Surrogate-model predictions (not first-principles results)

When RuBe$_{4}$Al [F$\bar{4}$3m] is calculated with ML-r²SCAN, the plasma frequency is 4.05 eV.

We ran ML-r²SCAN on V$_{6}$RhMo [P4/mmm] and found that its plasma frequency is 5.18 eV.

When CaCuNi$_{3}$ [Pnma] is calculated with ML-r²SCAN, the plasma frequency is 3.07 eV.

When CoN$_{3}$ [P6$_{3}$/mmc] is calculated with ML-r²SCAN, the plasma frequency is 2.57 eV.

We ran ML-r²SCAN on NbCo$_{2}$Pd [P4/mmm] and found that its plasma frequency is 3.31 eV.

We ran ML-r²SCAN on V$_{6}$FeTa [Pm$\bar{3}$] and found that its plasma frequency is 3.28 eV.

When Nb$_{12}$PtIn$_{3}$ [Pmmm] is calculated with ML-r²SCAN, the plasma frequency is 2.54 eV.

When Hf12Sb4C7S [P63/mmc] is calculated with ML-r²SCAN, the plasma energy in r2SCAN is 3.65 eV.

When Sr$_{4}$RhAg$_{2}$ [C2/m] is calculated with ML-r²SCAN, the plasma frequency is 2.79 eV.

When TiV$_{2}$Fe$_{3}$ [Cmmm] is calculated with ML-r²SCAN, the plasma frequency is 4.52 eV.

We ran ML-r²SCAN on SrNi$_{6}$GeAs$_{3}$ [P312] and found that its plasma frequency is 3.12 eV.

When La$_{2}$YZrP$_{4}$ [P2/m] is calculated with ML-r²SCAN, the plasma frequency is 3.77 eV.